Estimated by a model fitted to DFT

With ML-predicted r2SCAN+rVV10, we obtain for ZrO$_{2}$(100) [P4$_{2}$/nmc]/BeS(100) [F-43m] an ideal work of separation of 1.51 J/m².
Calculations on CoSi$_{2}$(111) [Fm-3m]/LiGa(111) [Fd-3m] with ML-predicted r2SCAN+rVV10 yield an ideal work of separation of 1.69 J/m².